Machine-learning estimates, not calculations

{"formula": "InGaZnO4", "sg": "P2/m", "case": "nearest-neighbor pair of substitutional Nb on the Zn sublattice and a Mg atom occupying an In site, an ordered alloy", "xc": "estimated HSE06", "binding energy of the +1 complex [eV]": 0.67}
{"formula": "alpha-quartz SiO2", "case": "1NN complex of the N_O substitutional defect with one N atom in an interstitial position", "xc": "estimated HSE06", "binding energy of the neutral pair [eV]": 2.66}
{"formula": "monoclinic HfO2", "sg": "P21/c", "case": "Sc substituting for Hf next to Te at an O site", "xc": "estimated HSE06", "neutral binding energy [eV]": 2.12}
{"formula": "BN", "sg": "F-43m", "case": "niobium substituting for boron next to yttrium at a boron site", "xc": "ML-HSE06", "binding energy of the pair in charge state +1 [eV]": 0.64}